1. a-Ge0.35Se0.19S0.46: ML-r2SCAN with HSE06's shift (remark: a learned potential made the glass; this method failed a lab check) estimated band gap energy by the Tauc method 1.93 eV
2. Ba4Li3As8 (I-42m), (102) surface: ML-r²SCAN work function Φ 3.43 eV
3. Al3 Ge7 Sr2 Ti9 (Fmm2, no. 42): ML-r²SCAN shear modulus G 71 GPa
4. stannous sulfide (Pnma, no. 62), Fe on the Sn site: ML-DD-RSH-CAM (remark: further charges may be stable) E(0/-1) - E_VBM 1.03 eV
5. BaSrAg4F12 (Pbam): ML-r²SCAN estimated E_g 0.22 eV
6. Li2 S1 Sm2 Te3 (R-3m, no. 166), neutral Li monovacancy, Li-rich: ML-r2SCAN+rVV10 E_f 2.49 eV
7. amorphous Si25Ge12As6Se57: an ML model of a learned potential density 3.52 g/cc
8. Ag1 Cu2 Eu3 In3 (R3m, no. 160): ML-r²SCAN estimated E_g 0.00 eV